Estimates, from a fitted model

For each compound: ML-estimated high-frequency dielectric constant; ML-estimated band gap [electron volts]; ML-estimated ε_0; ML-estimated melting point [kelvins]; ML-estimated formation energy [eV/atom]
Cu0.12Ag1.88Se, 11 0.50 18.9 1056 -0.14
K2MnCr3F15, 2.3 3.1 6.0 1027 -3.0
Bi3Sb2W3O16, 5.8 2.8 46.1 1202 -1.8
Bi0.3Y0.7PO4, 3.3 4.7 13.5 1540 -2.9
Pd(BrO3)2, 4.1 1.8 5.8 489 -0.12
K3Cd12GaAs10, 12 0.63 19.0 1027 -0.30
Na6Si2S7, 3.7 3.7 8.2 1052 -1.3
NaCdBO3, 2.9 4.0 11.2 1363 -2.1